Rough figures, taken from calculations and perturbed at random.

With the approximate HSE06 functional, the E(0/-) - E_VBM for the Va_W-C_S complex in 2H-WS2 works out to about 0.7 eV.
In this work, the E_seg (relative to bulk In0.5Ga0.5P) for O_As or O_P at the In0.5Ga0.5P/GaAs(001) interface (1.56 × 10¹⁴ atoms per square centimeter) at the approximate r2SCAN level is 0.05 eV.
[approximate HSE06 + SOC] The VBO (Al0.5Ga0.5N − In0.0625Al0.8125Ga0.125N) for the interface of Ga0.5Al0.5N with In0.0625Al0.8125Ga0.125N (substrate: AlN(0001)) (remark: this method failed a lab check: barrier for holes) is 0.13 eV.
For the aluminum–vacancy pair moving on the tungsten sublattice in bcc W, we find the approximate r2SCAN activation energy of diffusion to be about 5.3 eV.
